Rough figures, taken from calculations and perturbed at random

{"formula": "monoclinic ZrO2", "sg": "P21/c", "case": "O monovacancy with a single Hf atom replacing Zr as its nearest neighbour", "xc": "approximate HSE06", "pair binding energy at total charge 0 [eV]": 0.28}
{"formula": "4H-SiC", "sg": "P63mc", "case": "Be_Si-O_i complex", "xc": "approximate HSE06", "remark": "Be_Si–O_i can rearrange into a lower defect", "binding energy evaluated at the conduction band's bottom [eV]": -0.4}
{"formula": "Hf0.5Zr0.5O2 in hafnia's polar orthorhombic form, with Hf and Zr in alternate (001) planes", "case": "La on Zr's site next to interstitial H", "xc": "approximate HSE06", "energy released by the reaction La_Zr(0) + H_i(+1) → La_Zr–H_i(+1) [eV]": 0.5}
{"formula": "crystalline InGaZnO4, with Ga and Zn ordered in rows", "case": "Hf_In-V_Ga complex", "xc": "approximate HSE06", "remark": "Hf_In–v_Ga can rearrange into a lower defect; v_Ga can rearrange into a lower defect", "binding energy (Fermi level at the conduction band's bottom) [eV]": 1.14}